Source of all values: a machine-learned model estimating the named method's output, not calculations or measurements. Some random noise has been added.

With exchange and correlation described by estimated HSE06, the interstitial binding energy (relative to the existing neutral cluster and a distant neutral interstitial, positive if bound) for the complex formed when a single Mn interstitial joins the vacancy-dopant cluster Zn3V in germanium is 1.9 eV.
Estimated binding energy (cost of moving the two defects far apart, all species neutral) for the Nb interstitial directly beside a single Al interstitial in Ge (estimated HSE06): 1.7 eV.
For a vacant site bordered by one Sn in substitutional positions in germanium with one Ru atom in an interstitial position attached, the interstitial trapping energy (energy before capture minus energy after, neutral charge states throughout) at the estimated HSE06 level of theory is 3.5 eV.
In the estimated HSE06 description of a vacancy decorated with three N on adjacent substitutional sites in germanium, the full dissociation energy (cost of separating the cluster into a vacancy and individual dopants, all neutral) is about 5.1 eV.
What does estimated HSE06 give for the binding energy of the added interstitial of Si (Fd-3m) containing the Al interstitial attached to the dopant-decorated vacancy As3V (remark: all defects neutral)? about 4.5 eV.
Estimated binding energy (cost of moving the two defects far apart, all species neutral) for SiGe, ordered as zinc blende (the real alloy is random) containing an interstitial Pd atom and a single Se atom replacing Si as nearest neighbours (estimated HSE06): 0.9 eV.
